Output of a DFT surrogate.

With ML-r²SCAN+U, we obtain for Cd₂MgSe₃O₉ [P1̄] (T = 300 K) an isotopically pure lattice thermal conductivity of 1.7 W/m-K.

With ML-r²SCAN+rVV10 with HSE06 band edges, we obtain for interstitial S in CuBS2 [I-42d] (in the growth that favours it most) (remark: further charges may be stable) a defect formation energy at mid-gap of 4.2 eV.

With ML-hybrid DFT (HSE06), we obtain for Hf₂N₂Te(001) surface [I4/mmm] (from the bulk band edges) an ionization potential of 6.0 eV.

Calculations on amorphous Al37Na32B31 oxide with ML-r²SCAN+rVV10 (remark: a learned potential made the glass) yield a density of 2.4 g/cm³.

Calculations on amorphous Ga–Te (26 at.% Ga and 74 at.% Te) with an ML model of a learned potential yield a density of 5.4 g/cm³.

Calculations on Mn₂LaSr₂O₇(001) surface [I4/mmm] with ML-DFT (r2SCAN) yield an E_vac − EF of 2.3 eV.

With ML-DFT (r2SCAN), we obtain for AlTb₃C(221) surface [Pm3̄m] a surface formation energy of 1.4 J m⁻².

Calculations on an Al_{Sn} center in SnZnAsP [I2₁2₁2₁] with ML-r²SCAN with HSE06 band edges (remark: further charges may be stable) yield a charge-state transition level (-/0) referenced to the VBM of 0.0 eV.

With ML-r²SCAN+rVV10 with HSE06 band edges, we obtain for the P4₂/nmc HfO₂(101)/Fddd RuGa₂(010) interface a valence-band offset (HfO₂ minus RuGa₂) of -4.1 eV.

Calculations on a Sb_{Se} center in GaZn₂CuSe₄ [I4̄2m] with ML-r²SCAN with HSE06 band edges (remark: further charges may be stable) yield a charge-state transition level (-/0) referenced to the VBM of 0.8 eV.

With ML-DFT (r2SCAN), we obtain for the GaW–amorphous HfO₂ interface (remark: a learned potential made the glass; this method failed a lab check) a gate electrode EWF of 3.9 eV.

With ML-HSE06+D3, we obtain for BiInSe3 [R3m] an estimated E_gap of 1.2 eV.